compound  symmetry  theory  remark  result
SrPdInGa (11-20)  R3m  ML-r²SCAN  -  surface energy 0.85 J/m²
C11H11NO3S  P-1  ML-r2SCAN+rVV10  -  shear modulus 5.6 GPa
La0.5Bi0.5ScO3/KTa0.25Nb0.75O3, coherently strained to (001)-oriented K0.5Na0.5NbO3  -  an ML model of a dielectric-dependent hybrid + spin-orbit coupling  this method failed a lab check  electron barrier from the first layer into the second -1.64 eV
a-Al2O3 with a crystalline HfMoN2 metal gate, interfacial oxygen 4.5 nm⁻²  -  ML-r²SCAN  a learned potential made the glass  unrelaxed work of separation 4.24 J/m²